Machine-learning estimates, not calculations

compound; method; remark; ideal work of separation [J m-2]
NbC(100) (Fm3̄m) on top of SiC₂N₄(110) (Pn3̄m); surrogate r²SCAN+rVV10; this method failed a lab check: work of separation; 0.64
P4/mmm CoPt(101) on Fm-3m LaMg3(111); surrogate r²SCAN+rVV10; -; 3.35